Machine-learning estimates, not calculations

compound, theory, remark, work of separation W_sep [J m⁻²]
Fm-3m Al(110) on P-3m1 Ta2C(01-11), ML-predicted r2SCAN+rVV10, -, 3.14
Cd(10-10) (P6_3/mmc) deposited on Bi2GeO5(100) (Cmc2_1), ML-predicted r2SCAN+rVV10, this method failed a lab check: work of separation, 0.71
Pm-3m Ti3AlC(110) on Cmc21 BaZnF4(010), ML-predicted r2SCAN+rVV10, this method failed a lab check: work of separation, 1.66
Cu3Al(001) (Pmmn) deposited on ThN(100) (Fm-3m), ML-predicted r2SCAN+rVV10, -, 2.33
Ce(001)/N-terminated Ta2N(0001) (ε-Fe2N structure) interface, ML-predicted r2SCAN+rVV10, "this method has passed no lab check, and failed one on pairs that react", 3.63
Pt(111)/MgTiO3(10−14) (ilmenite structure) interface, ML-predicted r2SCAN+rVV10, this method failed a lab check: a work of adhesion's change between two substrates, 1.08
Ru(0001) (P6_3/mmc) deposited on PaIr3(100) (Pm-3m), ML-predicted r2SCAN+rVV10, -, 4.93
Pd(111)/Ta3N5(011) (pseudobrookite structure) interface, ML-predicted r2SCAN+rVV10, this method failed its lab check, 1.83